Estimates, from a fitted model

# ML-estimated resistivity [μΩ cm]; ML-estimated volume per atom V₀ [Å^3]
Yb3BiGe, 180 27.9
Ta0.94W0.06C, 36 10.98
Lu0.9W0.1, 90 27.9
Fe3NiC, 110 10.31
PdCuAs, 72 14.63
PrBi2, 80 30.7
NaAl0.99Tl0.01Ge, 744 21.7